Rough figures, taken from calculations and perturbed at random.

Checked the approximate DFT (r2SCAN) lowest calculated energy vs. the NN pair (charge 0, separation 4.78 Å) for the F_O-Zn_In complex in c-In2O3 and got about 0.29 eV.
The table lists the approximate DFT (r2SCAN) E_bind ((Be_Ga-N_O)^2+ from Be_Ga^0 + N_O^2+, positive if bound) for the Be_Ga-N_O complex in monoclinic Ga2O3 (remark: Be_Ga–N_O(+2) has rearranged away from the named sites; the host may rearrange around Be_Ga–N_O(+2)) as 1.22 eV.
At the approximate r2SCAN with HSE06 band edges level, the electron Schottky barrier for Co on GaN(000-1) (remark: this method failed its lab check) is 1.08 eV.
We report the approximate hybrid DFT (HSE06) max. ETS over solute jumps for vacancy-mediated carbon diffusion on the oxygen sublattice in bixbyite In2O3 (neutral charge state) (remark: r2SCAN's barrier changed by -0.36 eV from the smaller supercell to the larger, so it may not be converged in the cell's size) as about 2.2 eV.
In this work, the barrier height for electrons going from Al0.3125Ga0.6875P0.75Sb0.25 to GaAs for Al0.3125Ga0.6875P0.75Sb0.25/GaAs, pseudomorphic on GaAs(001) at the approximate HSE06+SOC level is about -0.11 eV.
The approximate DFT (r2SCAN) prediction for the lowest calculated energy vs. the NN pair (charge 0, separation 4.44 Å) of a vacancy of S next to a vacancy of S in 2H-MoS2 (P63/mmc) is 0.06 eV.
If you need the Em in the (0 0 1) plane for magnesium hopping between interstitial positions in wurtzite OZn (2+ charge state), approximate DFT (r2SCAN) gives about 0.93 eV.
What does approximate r2SCAN+rVV10 with HSE06 band edges give for the barrier height for electrons going from LaCuO2 to V2MoO8 of Cmm2 V2MoO8(010) on R-3m LaCuO2(01-12)? -2.68 eV.
In this work, the barrier height for holes going from WSe2 to GeBi2Te4 for GeBi2Te4/WSe2 bilayer (remark: this method failed a lab check: barrier for holes) at the approximate r2SCAN+rVV10 with HSE06 band edges level is about 0.32 eV.
As for substitutional Se on the Si site at the GaP/Si(001) interface (sheet concentration of 1.69×10¹⁴ atoms/cm²), the substitutional impurity energy in the bulk of the silicon, referenced to the principal interfacial site with approximate hybrid DFT (HSE06) comes out at about 0.14 eV.
With exchange and correlation described by approximate DFT (r2SCAN), the rigid work of separation for Tc on amorphous HfO2 (remark: a learned potential made the glass) is 2.5 J/m².
The approximate hybrid DFT (HSE06) result for the metastable (+/0) CTL below the CBM of the B_Al-S_N complex in wurtzite AlN is about 0.3 eV.
The approximate hybrid DFT (HSE06) E_bind (Fermi energy at mid-gap, positive if bound) for Mg on Al's site next to Y on Al's site in α-Al2O3 (R-3c) is -0.05 eV.
This section concerns Na as an interstitial at the interface of Ge on Si(001) (1.69×10¹⁴ per cm²), whose interfacial segregation energy (Ge bulk reference) in approximate DFT (r2SCAN) is -0.09 eV.
Approximate hybrid DFT (HSE06) puts the partitioning energy (bulk Si0.5Ge0.5 minus bulk Ge) for the fluorine interstitial defect at the interface formed by Si0.5Ge0.5 on the (001) face of germanium (sheet concentration of 1.55×10¹⁴ atoms/cm²) (remark: the alloy is an ordered stand-in) at -0.16 eV.
